Surrogate-model predictions

compound & space group & system & method & result \\
\hline
zinc-blende GaAs & - & Ti on the Ga sublattice adjacent to one Li atom in place of a host Ga atom & estimated HSE06 & Fermi-level-dependent binding energy at mid-gap 0.71 eV \\
wurtzite AlN & - & C occupying one Al site and Si on the Al sublattice side by side & ML-estimated HSE06 & charge-neutral pair binding energy 2.62 eV \\
wurtzite ZnO & P63mc & Sn substituting for Zn paired with one P atom in place of a host Zn atom at nearest-neighbour distance & surrogate HSE06 & binding energy (positive if they attract) (P_Zn(+1) + Sn_Zn(+1) + e⁻ → P_Zn–Sn_Zn(+1)) 0.47 eV \\
4H-SiC & P63mc & first-neighbour pair formed by the La-on-C substitution and an interstitial Cr atom & surrogate HSE06 & binding energy associated with La_C(0) + Cr_i(+1) → La_C–Cr_i(+1) 1.58 eV \\
monoclinic ZrO2 & - & 1NN complex of one B atom in place of a host Zr atom with one Zn atom in place of a host Zr atom & ML-estimated HSE06 & binding energy of the neutral pair 1.32 eV \\
cubic BN & - & P at a N site next to a C atom at an interstitial site & estimated HSE06 & binding energy of the pair in charge state +1 0.82 eV \\
α-Al2O3 & - & Mg on Al's site next to interstitial C & ML-estimated HSE06 & association energy for Mg_Al(-1) + C_i(+2) → Mg_Al–C_i(+1) 1.3 eV \\
polar orthorhombic HfO2 & - & Nb_Hf-Ta_Hf pair & ML-HSE06 & binding energy (positive if they attract) (Nb_Hf(-1) + Ta_Hf(-1) → Nb_Hf–Ta_Hf(-2)) 0.15 eV \\